Machine-learning estimates, not calculations

estimated DFT-HSE06 predicts that substitutional Be adjacent to substitutional F in cubic diamond (carbon) (remark: shallow levels aren't counted) has an acceptor ionization energy (0/−) of 2.12 eV.
estimated DFT-HSE06 gives an Al-for-Zr substitution adjacent to Ni at an interstitial site in monoclinic zirconium dioxide a pair binding energy for Al_{Zr}^{×} + Ni_{i}^{••} -> (Al_{Zr}-Ni_{i})^{••} (isolated defects minus complex) of 1.58 eV.
ML-DFT-HSE06 gives a Sc-for-Hf substitution adjacent to a Si-for-Hf substitution in polar orthorhombic hafnia [#29] a pair binding energy for Sc_{Hf}′ + Si_{Hf}′′ -> (Sc_{Hf}-Si_{Hf})′′′ (isolated defects minus complex) of -0.11 eV.
ML-estimated DFT-HSE06 predicts that Se on O's site next to Y on Zr's site in HfZrO4 [Pc] (an ordered alloy) has a pair binding energy for Se_{O}′′ + Y_{Zr}′ -> (Se_{O}-Y_{Zr})′′′ (isolated defects minus complex) of 0.06 eV.
ML-predicted DFT-r2SCAN gives Te_{i} diffusion in α-quartz silica (q=0) a migration barrier of 0.6 eV.
ML-predicted DFT-HSE06 predicts that Sn on Si's site next to interstitial Mn in 4H-SiC [P63mc] has a pair binding energy for Sn_{Si}^{×} + Mn_{i}^{••} -> (Sn_{Si}-Mn_{i})^{••} (isolated defects minus complex) of 0.05 eV.
ML-estimated DFT-HSE06 predicts that C on N's site next to Na on B's site in BN [F-43m] has a pair binding energy for n-type limit, EF = Ec (isolated defects minus complex) of -2.46 eV.
estimated DFT-HSE06 gives a Li-for-Sc substitution adjacent to a Sb-for-Sc substitution in cubic scandia [#206] (remark: shallow levels aren't counted) a trap level Et − Ev (2+/+) of 0.72 eV.
estimated DFT-r2SCAN predicts that F_{i} diffusion in wurtzite gallium nitride (q=+1) has a migration barrier of 1.71 eV.
ML-estimated DFT-HSE06 predicts that substitutional Au adjacent to Be at an interstitial site in diamond-cubic germanium has a pair binding energy for Au_{Ge}′ + Be_{i}^{•} -> (Au_{Ge}-Be_{i})^{×} (isolated defects minus complex) of 1.56 eV.
estimated DFT-HSE06 predicts that Ag on La's site next to interstitial Cr in hexagonal La2O3 [P-3m1] (remark: shallow levels aren't counted) has a trap level Et − Ev (−/2−) of 4.09 eV.
ML-estimated DFT-HSE06 gives Mn on Al's site next to Se on O's site in theta-Al2O3 [C2/m] (remark: shallow levels aren't counted) a trap level Et − Ev (2+/+) of 1.18 eV.
ML-predicted DFT-HSE06 gives an As-for-Al substitution adjacent to a Mn-for-Al substitution in w-aluminum nitride a pair binding energy for As_{Al}^{••} + Mn_{Al}^{×} -> (As_{Al}-Mn_{Al})^{••} (isolated defects minus complex) of 0.17 eV.